Estimates from a network trained on simulations for possibly hypothetical materials (not simulated directly)

[ML-r²SCAN with HSE06 band edges] Ni3Sb on Si(110), with segregated C (remark: this method failed a lab check): Schottky barrier to the conduction band = 0.57 eV
[ML-r2SCAN meta-GGA] Fe59P26B15 glass (remark: a learned potential made the glass): ρ = 6.45 g/cm^3